Estimates, from a fitted model

# ML-estimated energy gap [eV]; ML-estimated Debye temperature [kelvin]
Sr1.5Ca1.5N2 1.70, 348
BaSe0.25O0.75 3.29, 221
Ba1 Si1 Te3 1.48, 149
Sr2ScSb0.95As0.05O6 3.77, 527
C3 F2 Li2 O9 Pb3 4.42, 295
Te0.15Ga1.71Sb0.29 0.73, 228
Tl2GeTe2.7Se0.3 0.56, 117
F2 O6 Sr3 Te2 4.11, 280
Br0.95Cl0.05 2.03, 117
LaO6SbSr2 4.04, 417
Co1 Cs1 O8 Se2 2.93, 262
Zn0.99Ga0.02Sb0.01Te0.98 2.14, 224
Ce1 Mg1 N2 1.94, 487
Al2 Sb1 Zn4 0.78, 289
Zn0.93Cd0.07S 3.46, 331
Y0.28Sc0.72N 1.33, 752